1. Zn(BF<sub>4</sub>)<sub>2</sub> [C2/m]: ML-r2SCAN+rVV10 electron effective mass 0.8 m_e